Compound & Space group & System & Theory & Remark & Result \\
\hline
ZrCdNaF$_{7}$ & #63 & - & ML-r²SCAN & - & band gap pressure coefficient 35 meV/GPa \\
CsP$_{3}$S$_{2}$ & #164 & - & ML-r2SCAN+rVV10 & - & hole mass parallel to the c-axis 3.2 m0 \\
RhRu7 & Fm-3m & - & ML-r²SCAN & - & solar absorptance of an opaque sample 19.0 % \\
SnRh$_{2}$P & #59 & - & ML-r²SCAN & - & ρ$_{0λ}$ along the best axis 11.7 ×10⁻¹⁶ Ω m² \\
InPd$_{2}$Lu$_{2}$ & #127 & - & ML-r²SCAN & - & LSPR quality factor −ε′/ε″ (λ = 633 nm) 0.38 \\
EuV2O6(IO3) & Pbcm & - & ML-r²SCAN & - & saturation magnetization 0.414 T \\
monoclinic In$_{2}$Ge$_{2}$O$_{7}$ (110)/rhombohedral RbHoSe$_{2}$ (10$\bar{1}$4) & - & - & ML-r2SCAN+rVV10 & - & shortest film–substrate distance 2.21 angstrom \\
GdPdZn2 & Cmcm & - & ML-r²SCAN & - & ferromagnetic stabilization energy relative to the lowest competing magnetic order -3 meV per magnetic atom \\
AgPt$_{6}$Rh & #123 & - & ML-r²SCAN & - & 44 component of the elastic stiffness tensor in Voigt notation 90.5 GPa \\
MnSi$_{3}$La$_{2}$ & #65 & - & ML-r²SCAN & - & P(E$_{F}$) -10 % \\
LaNi$_{3}$/ZnS (001) stack & - & - & ML-r2SCAN with HSE06 band edges & this method failed a lab check & Schottky barrier Φ$_{p}$ 2.65 eV \\
Ga$_{3}$LaCaS$_{7}$ & #4 & substitutional Y on the Ca site (YCa), growth conditions most conducive to defect formation & ML-r2SCAN with HSE06 band edges & further charges may be stable & formation energy at the VBM for charge state +1 -1.51 eV \\